Formula	Symmetry	Theory	Result
AgCrWS4	Pmm2	ML-DFT (r2SCAN)	d(log moment)/d(log volume) 0.41
Sc3Ni4Ga2	C2/m	ML-DFT (r2SCAN)	width of the photon-energy range with hyperbolic dispersion 0.000 eV
Mg-Al compound Mg<sub>21</sub>Al<sub>40</sub>	P31m, No. 157	ML-DFT (r2SCAN)	reflectivity at the dip 79.2 %
Cu<sub>9</sub>As<sub>12</sub>Ir<sub>2</sub>W	P-6m2, No. 187	ML-r²SCAN+rVV10	energy of the lowest-lying plasmon 19.1 eV